Machine-learning estimates, not calculations

1. Pt(001) on ZnO(11−20) (wurtzite structure): surrogate r²SCAN+rVV10 (remark: this method failed a lab check: a work of adhesion's change between two substrates) work of separation 1.65 J/m²
2. marcasite-type NiSb2(110) on a fcc Pb(100) substrate: surrogate r²SCAN+rVV10 work of separation 1.22 J/m²
3. cubic HoTl(110) on a tetragonal ZnF2(110) substrate: surrogate r²SCAN+rVV10 (remark: this method failed a lab check: work of separation) work of separation 1.71 J/m²
4. cubic VN(100) on a Heusler Co2MnSn(110) substrate: surrogate r²SCAN+rVV10 work of separation 2.7 J/m²
5. P-3m1 Cs2PtC2(10-10) on F-43m CdS(110): surrogate r²SCAN+rVV10 work of separation 0.36 J/m²
6. cubic LuMg(110) on a trigonal Ta2C(10-10) substrate: surrogate r²SCAN+rVV10 work of separation 4.25 J/m²
7. D0a TaNi3(010) on a rhombohedral RbHoS2(0001) substrate: surrogate r²SCAN+rVV10 (remark: this method failed a lab check: work of separation) work of separation 0.46 J/m²
8. cubic FeRh(100) on a monoclinic ZrTe3(001) substrate: surrogate r²SCAN+rVV10 work of separation 1.73 J/m²
9. Pnma Pt2Ge3(100) on Pbam Y4C5(100): surrogate r²SCAN+rVV10 work of separation 2.06 J/m²
10. cubic CuI(110) on a tetragonal AlInAs2(100) [zincblende (110)] substrate: surrogate r²SCAN+rVV10 work of separation 1.02 J/m²
11. pyrite-type PdAs2(111) on a cubic GeTe(111) substrate: surrogate r²SCAN+rVV10 (remark: this method failed a lab check: work of separation) work of separation 1.3 J/m²
12. tetragonal Nb5Se4(100) on a Chevrel-phase Mo3Te4(01-12) substrate: surrogate r²SCAN+rVV10 work of separation 1.09 J/m²
13. B2 PrMg(111) on a L12 NbIr3(100) substrate: surrogate r²SCAN+rVV10 work of separation 4.13 J/m²
14. tetragonal YSi2(001) on a fcc Co(111) substrate: surrogate r²SCAN+rVV10 work of separation 3.39 J/m²
15. cubic LaCd(110) on a tetragonal AlGaAs2(100) [zincblende (110)] substrate: surrogate r²SCAN+rVV10 (remark: this method failed a lab check: work of separation) work of separation 1.89 J/m²
16. cubic CoSi(110) on a cubic Cs2SnCl6(100) substrate: surrogate r²SCAN+rVV10 (remark: this method failed a lab check: work of separation) work of separation 0.23 J/m²